A fitted model's guesses

## amorphous Zr42Ta35Pb23 oxide
ML-r2SCAN+rVV10 results
remark: a learned potential made the glass
E: 83 GPa

## amorphous In0.96Ga0.04O1.5
ML-r2SCAN+rVV10 results
remark: a learned potential made the glass
E: 110 GPa

## amorphous Si79Zr21 oxynitride with 50% N
ML-r2SCAN+rVV10 results
remark: a learned potential made the glass
E: 148 GPa

## amorphous Ca0.5Ba0.37Sn0.13OxNy (N/(N+O) = 0.36)
ML-r2SCAN+rVV10 results
remark: a learned potential made the glass
E: 49.5 GPa

## amorphous Se42Sb33Sn13Ge12
ML-r2SCAN+rVV10 results
remark: a learned potential made the glass
E: 27.4 GPa

## amorphous Si69N23Ba8 oxynitride with 34% N
ML-r2SCAN+rVV10 results
remark: a learned potential made the glass
E: 113 GPa

## amorphous Fe54Zr46 oxide
ML-r2SCAN+rVV10 results
remark: a learned potential made the glass
E: 119 GPa

## amorphous Te72Si12Ge10S6
ML-r2SCAN+rVV10 results
remark: a learned potential made the glass
E: 18.2 GPa

## amorphous Al59Y26Si9B6 oxide
ML-r2SCAN+rVV10 results
remark: a learned potential made the glass
E: 119 GPa

## amorphous Al2O3-MgO-TiO2 (30.7 mol% MgO and 23.4 mol% TiO2, balance Al2O3)
ML-r2SCAN+rVV10 results
remark: a learned potential made the glass
E: 139 GPa

## amorphous Ti52Bi34Ni14 oxide
ML-r2SCAN+rVV10 results
remark: a learned potential made the glass
E: 86 GPa

## amorphous Fe63P27C10
ML-r²SCAN results
remark: a learned potential made the glass; the modulus is about 15% above a fully relaxed glass's
E: 155 GPa

## amorphous H0.55Si0.27C0.18 (ρ = 2.255 g/cm³)
ML-r2SCAN+rVV10 results
remark: a learned potential made the glass
E: 118 GPa

## amorphous La2O3-HfO2-PbO-TeO2 (29.9 mol% La2O3, 9.1 mol% PbO and 6.5 mol% TeO2, balance HfO2)
ML-r2SCAN+rVV10 results
remark: a learned potential made the glass
E: 90 GPa

## amorphous Se77P18As5
ML-r2SCAN+rVV10 results
remark: a learned potential made the glass
E: 13.7 GPa

## amorphous Fe65B27C8
ML-r²SCAN results
remark: a learned potential made the glass; the modulus is about 15% above a fully relaxed glass's
E: 210 GPa

## amorphous B43Si29Mg28 oxide
ML-r2SCAN+rVV10 results
remark: a learned potential made the glass
E: 63 GPa

## amorphous TeO2-WO3-Ga2O3 (28.6 mol% WO3 and 14.3 mol% Ga2O3, balance TeO2)
ML-r2SCAN+rVV10 results
remark: a learned potential made the glass
E: 47.2 GPa

## amorphous Fe50Si29Ni21
ML-r²SCAN results
remark: a learned potential made the glass; the modulus is about 15% above a fully relaxed glass's
E: 156 GPa

## amorphous Ge42As31Te27
ML-r2SCAN+rVV10 results
remark: a learned potential made the glass
E: 36.3 GPa

## amorphous Nb67Ga22Sn11 oxide
ML-r2SCAN+rVV10 results
remark: a learned potential made the glass
E: 76 GPa

## amorphous Te69P17In14
ML-r2SCAN+rVV10 results
remark: a learned potential made the glass
E: 21.8 GPa

## amorphous Bi2O3-doped ZrO2 (8.1 mol% Bi2O3)
ML-r2SCAN+rVV10 results
remark: a learned potential made the glass
E: 122 GPa

## amorphous C0.86H0.14 (ρ = 1.854 g/cm³)
ML-r2SCAN+rVV10 results
remark: a learned potential made the glass
E: 168 GPa